compound	space group	system	method	remark	result
In in Ru at 650 K	-	-	ML-r2SCAN	-	free energy of segregation to grain boundaries -0.73 eV
KDyP2O7·2H2O	P21/c	-	ML-r2SCAN	-	static dielectric constant 6.7
Ac2Ti3O9 (actinium titanium oxide)	I23, cubic	-	ML-r2SCAN	-	hole mass 2.52 m_e
film of tetragonal Sn (100) on hexagonal GaN (0001)B, fit 4	-	-	ML-r2SCAN+rVV10 with HSE06 band edges	this method failed a lab check	electron barrier 0.80 eV
RhAs2 (rhodium arsenide)	P2_1/c, monoclinic	point defect Si_{As}, in the growth that favours it most	ML-r2SCAN with HSE06 band edges	further charges may be stable	formation energy with Fermi level in mid gap 0.52 eV
RbNaNdNbO5	P4/nmm, tetragonal	-	ML-r2SCAN	-	hole mass 2.09 m_e
Mo dissolved in Co at 650 K	-	-	ML-r2SCAN	-	free energy of segregation to grain boundaries -0.28 eV
Cr3Pt on amorphous Al2O3 with 2 O/nm² between them	-	-	ML-r2SCAN	a learned potential made the glass	unrelaxed work of separation 2.13 J/m²
HgxZn1−xSe (x = 0.5)/MgS1−xSex (x = 0.75), (110) orientation, at the in-plane lattice constant of InP	-	-	ML-HSE06 + spin-orbit coupling	this method failed a lab check	hole barrier from the first layer into the second 1.19 eV
silicon aluminum tantalum yttrium oxide glass (Si0.44Al0.34Ta0.16Y0.06O1.88)	-	-	ML-r2SCAN	a learned potential made the glass	formation energy -3.02 eV/atom
Ca3H12IrRh	C2	at 300 K	ML-r2SCAN	-	isotopically pure lattice thermal conductivity 3.3 W/(m K)
SiBaON glass (36.9 at.% Si, 1.9 at.% Ba, 31.8 at.% O and 29.3 at.% N)	-	-	ML-r2SCAN with HSE06's shift	a learned potential made the glass; this method failed a lab check	estimated Tauc gap 5.05 eV
SrSmSbS4	Pnma	-	ML-HSE06	4f levels left out	estimated band gap 2.08 eV
La5ZnGa2	I4/mcm	(211) surface	ML-PBEsol	-	work function 2.99 eV
Er3InS6	P21212	(111) surface, from the bulk band edges	ML-r2SCAN	4f levels left out	ionization energy 6.21 eV
SrGa2Si2O8	C2/c, monoclinic	point defect Sc_{Ga}	ML-HSE06	further charges may be stable	transition level above valence band (0/-1) 5.86 eV
Rb6OSeF2	R-3, rhombohedral	-	ML-r2SCAN	-	estimated band gap 1.53 eV
titanium boron yttrium oxide glass (Ti0.53B0.3Y0.17O1.765)	-	-	ML-r2SCAN with HSE06's shift	a learned potential made the glass; this method failed a lab check	estimated Tauc gap 4.22 eV
alpha-La2S3	-	at 300 K	ML-r2SCAN	-	isotopically pure lattice thermal conductivity 2.58 W/(m K)
intermetallic Ni2IrZn4	I4/mmm, tetragonal	-	ML-r2SCAN	-	estimated band gap 0.00 eV
Al2Si2O7	C2/c, monoclinic	point defect Va_{O}×, O-rich	ML-r2SCAN	-	formation energy 5.89 eV
ScNbO4 (scandium niobium oxide)	P2/c, monoclinic	point defect O_{i}, in the growth that favours it most	ML-r2SCAN with HSE06 band edges	further charges may be stable	formation energy with Fermi level in mid gap 2.48 eV
intermetallic CaGa3Al4	P4/mmm, tetragonal	-	ML-r2SCAN	-	plasma frequency 4.84 eV
intermetallic FeCoAl2	Imma, orthorhombic	-	ML-r2SCAN	-	mean linear thermal expansion at 300 K 10.0 ppm/K
Y2O3 (yttrium oxide)	Ia-3, cubic	point defect Dy_{Y}, in the growth that favours it most	ML-r2SCAN with HSE06 band edges	further charges may be stable	formation energy with Fermi level in mid gap 0.09 eV
crystalline VWC2–a-HfO2 interface	-	-	ML-r2SCAN	a learned potential made the glass; this method failed a lab check	effective work function 4.39 eV
Cd3UO6 (cadmium uranium oxide)	R-3, rhombohedral	(3-2-12) face	ML-r2SCAN+rVV10	-	surface energy 1.05 J/m2
amorphous Si52Sr38Y10 oxide	-	-	ML-r2SCAN	a learned potential made the glass	formation energy -3.20 eV/atom
Ge/In0.1875Ga0.8125As0.25P0.75, (110) orientation, at the in-plane lattice constant of Ge	-	-	ML-HSE06 + spin-orbit coupling	this method failed a lab check	hole barrier from the first layer into the second 0.85 eV
Ac2ScGaO6 (actinium scandium gallium oxide)	P2_1/c, monoclinic	-	ML-r2SCAN	-	mean electron effective mass 1.19 m_e
Ba5Sr6Zr3O17	Pna21	-	ML-r2SCAN	-	mean linear thermal expansion at 300 K 10.7 ppm/K
Ba2Ca2BiSbS	I4mm, tetragonal	-	ML-r2SCAN+rVV10	-	mean electron effective mass 0.253 m_e